ML estimates (not first-principles results).

When amorphous SiO2/HfO2 with an oxide layer of 50% La and 50% Sn, at 3.6×10¹⁴ cations/cm² is calculated with ML-r2SCAN (remark: a learned potential made the glass; this method failed a lab check; the HfO2 is largely crystalline), the threshold shift is -0.37 V. We ran ML-r²SCAN with HSE06's shift on a-Sc₂O₃-HfO₂-CaO (molar ratio 42.9:35.7:21.4) (remark: a learned potential made the glass; this method failed a lab check) and found that its predicted Tauc gap is 5.5 eV. We ran ML-r²SCAN+rVV10 on Al2InGe3Sb3Te3 in Pm and found that its energy of formation is -0.2 eV per atom. We ran ML-r²SCAN with HSE06 band edges on a Pd_Mg center in Mg₃WN₄ in Pmn2₁ (remark: further charges may be stable) and found that its transition level above valence band (+1/0) is 1.2 eV. We ran ML-HSE06 with spin–orbit coupling on the junction between In₀.₃₁₂₅Ga₀.₆₈₇₅As₀.₇₅Sb₀.₂₅ and GaAs₀.₉₃₇₅P₀.₀₆₂₅, pseudomorphic on GaAs(001) (remark: this method failed a lab check) and found that its electron barrier from the first layer into the second is 0.2 eV. We ran ML-r2SCAN on a (110) slab of K₂SiTe₃ in Cmce and found that its ionization potential is 4.4 eV. When a-Al₀.₄₆Si₀.₃₄Ta₀.₂O₁.₄₅N₀.₂₈ is calculated with an ML model of a learned potential, the density is 3.9 g/cm³. When MnSbTe₂F (2L) is calculated with ML-r²SCAN+rVV10 (remark: this method failed a lab check), the work of separation is 0.33 J/m². When PbTi₂O₆ in C2/m is calculated with ML-r2SCAN, the shear modulus is 69 GPa. We ran ML-r²SCAN+U on Ba₃NiV₂O₉ in P3̄m1 and found that its energy of formation is -2.7 eV per atom. We ran ML-r2SCAN on a (010) slab of LiBaLuS₃ in C2/m (from the bulk band edges) and found that its ionization potential is 4.7 eV. We ran ML-r2SCAN on Fe₇₄Cr₁₃B₈Co₅ amorphous alloy (remark: a learned potential made the glass) and found that its density is 7.5 g/cm³.